Properties predicted by machine learning (not first-principles results):

We ran ML-r2SCAN meta-GGA on BeCo6Si8Rh4 [P-421m] and found that its width of the hyperbolic region is 0.000 eV.

We ran ML-r2SCAN meta-GGA on Sr2Au4Ga3Sb [P-4m2] and found that its position of the reflectivity dip is 525 nm.

When ReCoOsB6 [Ama2] is calculated with ML-r2SCAN meta-GGA, the E_coh per atom is 6.64 eV per atom.

When HfTi2Al3 [P6/m] is calculated with ML-r2SCAN meta-GGA, the reflectance at 633 nm is 53.7 %.